Learned estimates of DFT results for known or invented materials (not simulated directly)

formula & space group & case & method & remark & result \\
\hline
In$_{x}$Ga$_{1-x}$As (x = 0.6875)/GaAs$_{1-x}$Sb$_{x}$ (x = 0.1875) interface, (001) orientation, at the in-plane lattice constant of InP & - & - & ML-HSE06 + spin-orbit coupling & this method failed a lab check & valence band step from GaAs$_{0.8125}$Sb$_{0.1875}$ to In$_{0.6875}$Ga$_{0.3125}$As -0.22 eV \\
SnMgSm$_{2}$O$_{6}$ & P2$_{1}$/c & - & ML-HSE06 & - & static dielectric constant ε$_{0}$ 17.0 \\
ZnPd$_{2}$Al & P4/mmm & (311) facet & ML-r2SCAN & - & WF 4.50 eV \\
half-Heusler YNiSb(100) contacted by cubic YP(100) & - & - & ML-r²SCAN+rVV10 with HSE06 band edges & this method failed a lab check & barrier height Φ$_{Bn}$ 0.38 eV \\